Surrogate-model predictions

4H-SiC [P6₃mc], defect pair of C-site Al and Si-site P by ML-estimated hybrid DFT (HSE06) (remark: shallow levels aren't counted) -> transition level above valence band (+1/0) 0.9 eV
o-HfO₂ [Pca2₁], defect pair of a Mn interstitial and a N interstitial by surrogate hybrid DFT (HSE06) (remark: shallow levels aren't counted) -> transition level above valence band (0/-1) 4.14 eV